Surrogate-model predictions

| Formula | Theory | Remark | W_sep [J m⁻²] |
|---|---|---|---|
| Cr(110) on YTaO4(−111) (M′-fergusonite structure) | ML-estimated r2SCAN+rVV10 | this method failed a lab check: a work of adhesion's change between two substrates | 1.69 |